ML estimates for real and hypothetical materials.

ML-LDA gives Ag2HgMoS4 (I-42m) a formation energy of -0.2 eV/atom.

ML-r2SCAN gives CaRhIrSn (I-4m2) a formation energy of -0.5 eV/atom.